Properties predicted by machine learning for real and hypothetical materials (not simulated directly):

ML-HSE06 hybrid DFT run on orthorhombic Al₂MgO₄ [Pnma, No. 62], Al-on-O antisite defect (remark: further charges may be stable) finished: transition level above valence band (0/-1) = 5.22 eV
ML-HSE06 hybrid DFT run on monoclinic Al₂Mg₂CaN₄ [Cm, No. 8], Mg-on-N antisite defect (remark: further charges may be stable) finished: transition level above valence band (0/-1) = 3.03 eV
ML-r²SCAN with HSE06 band edges run on Sr2ScGaO5 [Ima2], N on O's site (remark: further charges may be stable) finished: transition level above valence band (0/-1) = 1.53 eV
ML-HSE06 hybrid DFT run on CaZrGeO5 [P-1], Al on Ge's site (remark: further charges may be stable) finished: transition level above valence band (0/-1) = 1.08 eV
ML-r²SCAN with HSE06 band edges run on tetragonal SnSrO₃ [I4/mcm, No. 140], C replacing O (remark: further charges may be stable) finished: transition level above valence band (0/-1) = 3.00 eV
ML-r²SCAN+rVV10 with HSE06 band edges run on monoclinic Ba₂SiTe₄ [P2₁/m, No. 11], Si-on-Te antisite defect (remark: further charges may be stable) finished: transition level above valence band (0/-1) = 1.09 eV
ML-HSE06 hybrid DFT run on monoclinic Ga₁₆AsP₃N₁₂ [P2₁/c, No. 14], N interstitial (remark: further charges may be stable) finished: transition level above valence band (0/-1) = 1.31 eV
ML-r²SCAN with HSE06 band edges run on monoclinic NbAlSr₄O₈ [P2₁/c, No. 14], C replacing O (remark: further charges may be stable) finished: transition level above valence band (0/-1) = 2.69 eV
ML-r²SCAN with HSE06 band edges run on orthorhombic Al₂BaS₄ [Cccm, No. 66], Al-on-Ba antisite defect (remark: further charges may be stable) finished: transition level above valence band (0/-1) = 2.86 eV
ML-HSE06 hybrid DFT run on orthorhombic Sr₂GeO₄ [Pna2₁, No. 33], F replacing O (remark: further charges may be stable) finished: transition level above valence band (0/-1) = 4.01 eV
ML-r²SCAN with HSE06 band edges run on Ca3SeS2 [P-3m1], As on Se's site (remark: further charges may be stable) finished: transition level above valence band (0/-1) = 1.27 eV
ML-r²SCAN+rVV10 with HSE06 band edges run on monoclinic CdAg₂GeTe₃Se [Cm, No. 8], As replacing Ge (remark: further charges may be stable) finished: transition level above valence band (0/-1) = 0.62 eV
ML-HSE06 hybrid DFT run on rhombohedral Nb₄HfBa₆O₁₈ [R-3m, No. 166], Nb-on-Hf antisite defect (remark: further charges may be stable) finished: transition level above valence band (0/-1) = 4.03 eV
ML-HSE06 hybrid DFT run on orthorhombic GaMgAgTe₃ [C222, No. 21], N replacing Te (remark: further charges may be stable) finished: transition level above valence band (0/-1) = 0.06 eV
ML-r²SCAN+rVV10 with HSE06 band edges run on monoclinic ordered GeTe₀.₅S₀.₅ [Pm, No. 6], N replacing S (remark: further charges may be stable) finished: transition level above valence band (0/-1) = 0.00 eV
ML-r²SCAN+rVV10 with HSE06 band edges run on monoclinic Zn₂Ge₂As₃P [C2, No. 5], Fe replacing Ge (remark: further charges may be stable) finished: transition level above valence band (0/-1) = 0.23 eV